{"formula": "SrMnO₂At", "sg": "#63", "xc": "ML-r2SCAN+U+rVV10 shifted to the HSE06 gap", "direct-transition absorption coefficient α(589 nm) [per μm]": 0.0}
{"formula": "K₃HgZn₂F₉", "sg": "#164", "xc": "ML-r2SCAN shifted to the HSE06 gap", "direct-transition absorption coefficient α(589 nm) [per μm]": 0.0}
{"formula": "Cl", "sg": "#64", "xc": "ML-r2SCAN+rVV10 shifted to the HSE06 gap", "direct-transition absorption coefficient α(589 nm) [per μm]": 0.0}
{"formula": "Sr₂BeSbN", "sg": "#11", "xc": "ML-r2SCAN+rVV10 shifted to the HSE06 gap", "direct-transition absorption coefficient α(589 nm) [per μm]": 1.8}
{"formula": "RbCrSnO₄", "sg": "#56", "xc": "ML-r2SCAN+U shifted to the HSE06 gap", "direct-transition absorption coefficient α(589 nm) [per μm]": 0.0}
{"formula": "Na₂PuO₄", "sg": "#55", "xc": "ML-r2SCAN shifted to the HSE06 gap", "direct-transition absorption coefficient α(589 nm) [per μm]": 0.0}
{"formula": "CsBa2Nb3O10", "sg": "P4/mmm", "xc": "ML-r2SCAN shifted to the HSE06 gap", "direct-transition absorption coefficient α(589 nm) [per μm]": 0.0}
{"formula": "Mg₃ZnSe₄", "sg": "#215", "xc": "ML-r2SCAN+rVV10 shifted to the HSE06 gap", "direct-transition absorption coefficient α(589 nm) [per μm]": 0.0}
{"formula": "Na2SrY6OsO15", "sg": "P21", "xc": "ML-r2SCAN shifted to the HSE06 gap", "direct-transition absorption coefficient α(589 nm) [per μm]": 1.0}
{"formula": "Na₅FH₄", "sg": "#12", "xc": "ML-r2SCAN+rVV10 shifted to the HSE06 gap", "direct-transition absorption coefficient α(589 nm) [per μm]": 0.0}
{"formula": "BaGd2Te4", "sg": "R-3m", "xc": "ML-r2SCAN+rVV10 shifted to the HSE06 gap", "direct-transition absorption coefficient α(589 nm) [per μm]": 1.4}
{"formula": "Ba₂CuAsO", "sg": "#11", "xc": "ML-r2SCAN+rVV10 shifted to the HSE06 gap", "direct-transition absorption coefficient α(589 nm) [per μm]": 10.3}
{"formula": "Ca₃MgTa₂Te₉O₃₀", "sg": "#15", "xc": "ML-r2SCAN+rVV10 shifted to the HSE06 gap", "direct-transition absorption coefficient α(589 nm) [per μm]": 0.0}
{"formula": "C6H4Cl2As2NiS", "sg": "Pmma", "xc": "ML-r2SCAN+rVV10 shifted to the HSE06 gap", "direct-transition absorption coefficient α(589 nm) [per μm]": 0.0}
{"formula": "Zn₃TaTe₄", "sg": "#215", "xc": "ML-r2SCAN+rVV10 shifted to the HSE06 gap", "direct-transition absorption coefficient α(589 nm) [per μm]": 5.4}
{"formula": "C₁₁H₁₀ClN₃O", "sg": "#2", "xc": "ML-r2SCAN+rVV10 shifted to the HSE06 gap", "direct-transition absorption coefficient α(589 nm) [per μm]": 0.0}
{"formula": "C9Ca13N3O3", "sg": "P-1", "xc": "ML-r2SCAN+rVV10 shifted to the HSE06 gap", "direct-transition absorption coefficient α(589 nm) [per μm]": 4.0}
{"formula": "CsRbMnF6", "sg": "F-43m", "xc": "ML-r2SCAN+U shifted to the HSE06 gap", "direct-transition absorption coefficient α(589 nm) [per μm]": 0.0}
{"formula": "RbNa₂AsS₄", "sg": "#121", "xc": "ML-r2SCAN shifted to the HSE06 gap", "direct-transition absorption coefficient α(589 nm) [per μm]": 0.0}
{"formula": "C10H11NO2", "sg": "P-1", "xc": "ML-r2SCAN+rVV10 shifted to the HSE06 gap", "direct-transition absorption coefficient α(589 nm) [per μm]": 0.0}
{"formula": "Au₂ZnI₄", "sg": "#62", "xc": "ML-r2SCAN+rVV10 shifted to the HSE06 gap", "direct-transition absorption coefficient α(589 nm) [per μm]": 0.1}
{"formula": "AcTbGdAl3Cl18", "sg": "P21212", "xc": "ML-r2SCAN+rVV10 shifted to the HSE06 gap", "direct-transition absorption coefficient α(589 nm) [per μm]": 0.0}
{"formula": "Na₂₁Np₅Ag₁₄O₃₀", "sg": "#5", "xc": "ML-r2SCAN shifted to the HSE06 gap", "direct-transition absorption coefficient α(589 nm) [per μm]": 0.0}
{"formula": "TlLaSO₄", "sg": "#173", "xc": "ML-r2SCAN shifted to the HSE06 gap", "direct-transition absorption coefficient α(589 nm) [per μm]": 0.0}